crystalline MoTaN2 on amorphous Al2O3 with 7 O/nm² between them by ML-r²SCAN (remark: a learned potential made the glass) => work of adhesion Wad for rigid separation 3.5 J/m²
amorphous Sb9Ga10Se76Te5 by ML-r²SCAN+rVV10 (remark: a learned potential made the glass) => ρ 4.7 g/cc